# Machine-learning estimates for materials that may not exist (not first-principles results)

| crystal | symmetry | case | functional | remark | result |
|---|---|---|---|---|---|
| amorphous Ta0.74N0.26 | - | - | ML-DFT (r2SCAN) | a learned potential made the glass | gravimetric density 15.20 g/cc |
| amorphous SiO2/HfO2 gate stack with 75% Ga–25% Eu oxide dipole layer | - | - | ML-DFT (r2SCAN) | a learned potential made the glass; this method failed a lab check; the HfO2 is largely crystalline | Vth shift -0.046 V |
| film of V3Pd on a-ZrO2 | - | - | ML-DFT (r2SCAN) | a learned potential made the glass | rigid work of separation 3.07 J/m2 |
| a-In0.8Ga0.2O1.5/Ge interface | - | - | ML-r²SCAN with hybrid band edges | a learned potential made the glass; this method failed a lab check | conduction-band offset (In0.8Ga0.2O1.5 minus Ge) -0.68 eV |
| LaTiFe2 | P3m1 | - | ML-DFT (r2SCAN) | - | ΔHf 0.11 eV/atom |
| AlGaP (Al content 68.75%)/GaAsP (P content 75%) heterostructure on InP(001) | - | - | ML-HSE06+SOC | this method failed a lab check | valence-band offset (Al0.6875Ga0.3125P minus GaAs0.25P0.75) -0.44 eV |
| amorphous Sb0.51Te0.19Se0.3 | - | - | ML-r²SCAN+rVV10 | a learned potential made the glass | Young's modulus (Y) 22.4 GPa |
| amorphous Si0.64Pb0.27Zn0.09O1.64 | - | - | ML-r²SCAN+rVV10 | a learned potential made the glass | Young's modulus (Y) 48.6 GPa |
| amorphous Al0.43Ta0.3La0.27O1.8 | - | - | an ML model of a learned potential | - | specific mass 5.81 g/cc |
| amorphous Y0.26C0.6N0.14 (mass density 1.859 g cm⁻³) | - | - | ML-r²SCAN+rVV10 | a learned potential made the glass | formation energy per atom (E_form) -0.45 eV/atom |
| Co13Nb2 | #136 | - | ML-DFT (PBEsol) | - | predicted E_gap 0.00 eV |
| Na3LiTi2Se6 | C2/m | Na vacancy | ML-hybrid DFT (HSE06) | further charges may be stable | acceptor ionization energy (0/-1) 0.05 eV |
| W3MoS12 | #2 | (1-10) surface plane | ML-r²SCAN+U+rVV10 | - | surface energy per unit area 0.25 J/m2 |
| BaAlIr | #129 | - | ML-DFT (r2SCAN) | - | ΔHf -0.59 eV/atom |
| RuY on amorphous HfO2 | - | - | ML-DFT (r2SCAN) | a learned potential made the glass; this method failed a lab check | EWF 3.35 eV |
| film of crystalline IrNi on a-ZrO2 | - | - | ML-DFT (r2SCAN) | a learned potential made the glass | rigid work of separation 1.62 J/m2 |
| Sr7Mg9TiAs2O23 | #2 | - | ML-DFT (r2SCAN) | - | predicted E_gap 3.50 eV |
| amorphous Sb30Si10Se60 | - | - | an ML model of a learned potential | - | specific mass 4.59 g/cc |
| P4/nmm BiOCl(001) covered by Fm-3m Pt(111) | - | - | ML-r²SCAN+rVV10 with HSE06 band edges | this method failed a lab check | n-type SBH 0.22 eV |
| C6H22B10Ge2 | #13 | - | ML-HSE06+D3 | - | predicted E_gap 5.26 eV |
| K0.5Na0.5TaO3/Ca0.5Pb0.5Sn0.75Ge0.25O3 heterostructure on SrTiO3(001) | - | - | an ML model of a dielectric-dependent hybrid+SOC | this method failed a lab check | valence-band offset (K0.5Na0.5TaO3 minus Ca0.5Pb0.5Sn0.75Ge0.25O3) -1.10 eV |
| AcInTeO6 | #163 | - | ML-DFT (r2SCAN) | - | shear modulus μ 50 GPa |
| amorphous Fe0.45Nb0.08B0.47 | - | - | ML-DFT (r2SCAN) | a learned potential made the glass; the modulus is about 15% above a fully relaxed glass's | Young's modulus (Y) 236 GPa |
| Cmce KO(110) deposited on Pa-3 PtAs2(100) | - | - | ML-r²SCAN+rVV10 | this method failed a lab check | work of separation 0.67 J/m2 |
| InAl2N3 | Cmc21 | interstitial N | ML-hybrid DFT (HSE06) | further charges may be stable | E(+1/0) - E_VBM 2.02 eV |
| Lu6Cu2C | #14 | Cu and Lu on each other's sites, charge: 0 | ML-DFT (r2SCAN) | - | formation energy of a close antisite pair 2.85 eV |
| Ba6Sr9Ca15Hf3Zr2S40 | #156 | - | ML-r²SCAN+rVV10 | - | shear modulus μ 33.0 GPa |
| Pnma Sr2Ge(100) deposited on R-3c Ga2O3(0001) | - | - | ML-r²SCAN+rVV10 | this method failed a lab check | work of separation 2.33 J/m2 |
| InAlP (In content 50%)/GaAs heterostructure on Al0.0625Ga0.9375As(001) | - | - | ML-HSE06+SOC | this method failed a lab check | valence-band offset (In0.5Al0.5P minus GaAs) -0.77 eV |
| amorphous Ga0.35Ge0.04Te0.45Se0.16 | - | - | ML-r²SCAN+rVV10 | a learned potential made the glass | Young's modulus (Y) 29.3 GPa |
| Na(110)–Sb2O3(100) (valentinite structure) interface | - | - | ML-r²SCAN+rVV10 with HSE06 band edges | - | n-type SBH 0.22 eV |
| Ti2Pd3 on SiGe(110) | - | - | ML-r²SCAN with HSE06 band edges | this method failed a lab check | n-type SBH 0.68 eV |